Estimates only: a machine-learned model predicted what each named method would give, and no value below is a calculation or measurement. Some random noise has been added.

With exchange and correlation described by ML-predicted HSE06, the overall binding energy for a vacant site bordered by one Mg and two In in substitutional positions in Ge (remark: all defects neutral) is about 3.17 eV.
As for a defect pair in germanium with an extra O atom between lattice sites next to S occupying one Ge site, the neutral-pair binding energy with ML-predicted HSE06 comes out at 0.94 eV.
This section concerns a pair of adjacent defects in SiGe, ordered as zinc blende (the real alloy is random) comprising Y occupying one Ge site and an interstitial Zr atom, whose neutral-state binding energy in ML-predicted HSE06 is about 2.4 eV.
Property: pairwise binding energy; system: SiGe, ordered as zinc blende (the real alloy is random) with B occupying one Si site sitting right next to Ag at a site normally held by Si (remark: all defects neutral); ML-predicted HSE06 value: 0.4 eV.
For a complex of Au at an interstitial site and Fe at a site normally held by Si at nearest-neighbour separation in SiGe, ordered as zinc blende (the real alloy is random), the ML-predicted HSE06 pair binding energy (energy of the isolated neutral defects minus that of the neutral pair) is about 2.3 eV.
Checked the ML-predicted HSE06 neutral-pair binding energy for Au occupying one Si site and substitutional In on the Ge site in adjacent positions in the SiGe, ordered as zinc blende (the real alloy is random) lattice and got about 1.0 eV.
When the complex formed when the W interstitial joins a cluster of four As substituted next to a vacancy in Ge (Fd-3m) (remark: all defects neutral) is treated with ML-predicted HSE06, the stepwise interstitial binding energy is 1.9 eV.
Within ML-predicted HSE06, the interstitial binding energy (relative to the existing neutral cluster and a distant neutral interstitial, positive if bound) for an extra Zr atom between lattice sites added to a cluster of two S substituted next to a vacancy in silicon comes to 2.5 eV.
